Properties predicted by machine learning (not calculations).

With ML-r2SCAN meta-GGA, we obtain for InZnRaPN4 (Pmn2_1) a Frohlich coupling strength for holes of 2.19.
Calculations on Mg3GeO5 (P2_1) with ML-r2SCAN meta-GGA yield a Frohlich coupling strength for holes of 6.2.
With ML-r²SCAN+rVV10 and r²SCAN, we obtain for Ag10Al7YSe10S7 (Immm) a Frohlich coupling strength for holes of 1.34.
With ML-r2SCAN meta-GGA, we obtain for ZnCu2SiSe2S2 (Fmm2) a Frohlich coupling strength for holes of 0.57.
With ML-r2SCAN meta-GGA, we obtain for Zr3NiBa2F20 (P1) a Frohlich coupling strength for holes of 20.2.
Calculations on Lu2MgCaRa2F14 (C2/c) with ML-r2SCAN meta-GGA yield a Frohlich coupling strength for holes of 22.3.
Calculations on VTmO4 (C2/c) with ML-r2SCAN meta-GGA yield a Frohlich coupling strength for holes of 4.0.
With ML-r2SCAN meta-GGA, we obtain for MgEuP3O2N5 (P2_1/c) a Frohlich coupling strength for holes of 12.5.
Calculations on La2Mg2CdSiP6 (P-1) with ML-r2SCAN meta-GGA yield a Frohlich coupling strength for holes of 0.85.
Calculations on Al35N36H3 (P3m1) with ML-r2SCAN meta-GGA yield a Frohlich coupling strength for holes of 2.39.
With ML-r²SCAN+rVV10 and r²SCAN, we obtain for Ag2In2Te3Se (C2) a Frohlich coupling strength for holes of 0.318.
With ML-r2SCAN meta-GGA, we obtain for Al2SnSe4 (Ama2) a Frohlich coupling strength for holes of 2.43.
With ML-r2SCAN meta-GGA, we obtain for SnRb4Sb2F14 (P-1) a Frohlich coupling strength for holes of 21.7.
Calculations on Cd2Mg2TeO3 (C2) with ML-r²SCAN+rVV10 and r²SCAN yield a Frohlich coupling strength for holes of 1.89.
With ML-r²SCAN+rVV10 and r²SCAN, we obtain for P2Mg3 (Pnma) a Frohlich coupling strength for holes of 1.12.
With ML-r²SCAN+rVV10 and r²SCAN, we obtain for CaAg2C2O6 (P-3) a Frohlich coupling strength for holes of 9.0.